Surrogate-model predictions

{"compound": "P-62m Pd2Si(11-21) on Fd-3m LaRh2(111)", "method": "ML-predicted r²SCAN+rVV10", "work per unit area to separate the interface into two free surfaces [J/m^2]": 3}